These notes report only estimates from a machine-learned model of what the named methods would give, not calculations or measurements. Some random noise has been added.

Evaluating the relaxed separation work for CuAl2-type Ta$_{2}$Si(112) covered first with 1.1e15 atoms/cm² of Cl and then with CuAu(101) (remark: this method has passed no lab check, and failed one on pairs that react) with ML-r2SCAN+rVV10 gives 0.63 J m⁻².
Turning to the Os(0001)/Co2Si-type Ni$_{2}$Si(210) boundary decorated with 5.6e14 Zr atoms per square centimetre (remark: this method has passed no lab check, and failed one on pairs that react), the ML-r2SCAN+rVV10 interfacial work of separation amounts to about 3.73 J m⁻².
For TaN(001) (rock salt type) covered first with 13.9 B atoms per square nanometre and then with Na(110) (remark: this method has passed no lab check, and failed one on pairs that react), ML-r2SCAN+rVV10 gives the relaxed work of separation (impurity left on the energetically preferred surface) as 1.7 J m⁻².
Turning to wurtzite-type ZnO(10-10) covered first with 6.0e14 O atoms per square centimetre and then with Ir(001) (remark: not checked against measurements), the ML-r²SCAN work of adhesion (energy per area to part the interface into relaxed surfaces, leaving the impurity where the energy is lower) amounts to about 0.6 J m⁻².
The ML-r2SCAN+rVV10 relaxed interfacial work of separation for an interface holding 12.5 S atoms per square nanometre between TiN(001) and SiO$_{2}$(001) (α-cristobalite type) (remark: this method failed a lab check: a work of adhesion's change between two substrates) is 0.7 J m⁻².
Density functional theory with ML-r²SCAN puts the work of separation (relaxed separated slabs minus the joined interface, per unit area, with the impurity on its preferred side) for an overlayer of Pd(001) on Al$_{2}$O$_{3}$(11-20) (corundum type) with 9.8 S atoms per square nanometre at the buried interface (remark: not checked against measurements) at 0.2 J m⁻².
With exchange and correlation described by ML-r2SCAN+rVV10, the relaxed work of adhesion for Cr(110) on anti-CdI2-type Ta$_{2}$C(0001) with B at 0.19 monolayer coverage where the two meet (remark: this method has passed no lab check, and failed one on pairs that react) is 5.47 J m⁻².
This section concerns a layer of Au(111) on a substrate of A-type sesquioxide-type La$_{2}$O$_{3}$(0001) with 9.6 atoms/nm² of N sandwiched between them (remark: this method failed a lab check: a work of adhesion's change between two substrates), whose work of separation in ML-r2SCAN+rVV10 is 0.3 J m⁻².
